tetragonal SnNi9Sb2 (P4/mmm, tetragonal)
functional: ML-r2SCAN
predicted E_gap: 0.0 eV

Si-Ti-O-N glass (cation ratio Si:Ti = 88:12, N/(N+O) = 0.29)
functional: an ML model of a learned potential
mass density ρm: 2.6 g/cc

tetragonal FeNi2Bi (I-4m2, tetragonal)
functional: ML-r2SCAN
intraband plasma frequency: 4.4 eV

orthorhombic Mn2As (0 1 0) (Pnma, orthorhombic)
functional: ML-r2SCAN
vacuum work function: 4.2 eV

Ti16In2W2N17 (R3m)
functional: ML-r2SCAN
modulus of rigidity (G): 145 GPa

monoclinic GaLi5S4 (1 0 0) (P21/m, monoclinic)
functional: ML-r²SCAN+rVV10
ionisation energy: 5.3 eV

cubic Sb (Fm-3m, cubic), Zr at infinite dilution
functional: ML-r2SCAN
impurity solution energy relative to its pure element: -0.5 eV

YScO3/SrSnO3 heterojunction on a (001) Na0.5Ag0.5NbO3 substrate
functional: an ML model of a dielectric-dependent hybrid + spin-orbit coupling
remark: this method failed a lab check
CBO (SrSnO3 relative to YScO3): -2.9 eV

film of hexagonal PbI2(0001) [4H polytype] on trigonal SiO2(01-11)
functional: ML-r²SCAN+rVV10 with HSE06 band edges
VBO (PbI2 relative to SiO2): 3.0 eV

monoclinic ZrO2 (P21/c, monoclinic), point defect Cr_Zr
functional: ML-r2SCAN
remark: further charges may be stable
(0/1-) level relative to the valence band maximum: 1.9 eV

YSe contact to diamond(111)
functional: ML-r²SCAN with HSE06 band edges
remark: this method failed a lab check
Schottky barrier height for electrons: 4.2 eV

monoclinic VDyCu2SeS3 (2 0 -1) (Cm, monoclinic)
functional: ML-r2SCAN
specific surface energy: 0.4 J/m2

orthorhombic CoNdO3 (Pnma, orthorhombic)
functional: ML-HSE06
clamped-ion dielectric permittivity ε(∞): 5.9

GaAs0.5625P0.4375/In0.625Al0.375As heterojunction on a (001) InP substrate
functional: ML-HSE06 + spin-orbit coupling
remark: this method failed a lab check
CBO (In0.625Al0.375As relative to GaAs0.5625P0.4375): -0.1 eV

1L-PtSe2/Re(10-10) interface
functional: ML-r²SCAN+rVV10
unrelaxed work of adhesion: 3.5 J/m2

Al2O3/Au3Ag interface, with 2 O/nm² at the interface
functional: ML-r2SCAN
remark: a learned potential made the glass
unrelaxed W_sep: 1.7 J/m2

monoclinic ordered Cd0.4Zn0.6S (C2, monoclinic)
functional: ML-r²SCANh
clamped-ion dielectric permittivity ε(∞): 5.2

monoclinic Ru2Ba2Si2C (C2/m, monoclinic)
functional: ML-r2SCAN
bulk elastic modulus: 60 GPa

PdH contact to Si(110), with Y segregated at the interface
functional: ML-r²SCAN with HSE06 band edges
remark: this method failed a lab check
Schottky barrier height for electrons: 0.5 eV

tetragonal Cu7Mg (I4/mmm, tetragonal)
functional: ML-r2SCAN
predicted E_gap: 0.0 eV

La0.5Bi0.5Al0.25Sc0.75O3/KNbO3 heterojunction on a (001) SrTiO3 substrate
functional: an ML model of a dielectric-dependent hybrid + spin-orbit coupling
remark: this method failed a lab check
VBO (La0.5Bi0.5Al0.25Sc0.75O3 relative to KNbO3): 1.0 eV

TiSb contact to GaN(10-10)
functional: ML-r²SCAN with HSE06 band edges
remark: this method failed a lab check
Schottky barrier height for electrons: 0.4 eV

SrGa2As2 (P2/m), O on As's site, in the growth that favours it most
functional: ML-r²SCAN with HSE06 band edges
remark: further charges may be stable
ΔHf (EF = E_VBM + Eg/2): 2.0 eV

Ag–Ba–C–S glass (11 at.% Ag, 6 at.% Ba, 25 at.% C and 58 at.% S)
functional: ML-r2SCAN
remark: a learned potential made the glass
zero-frequency dielectric constant: 11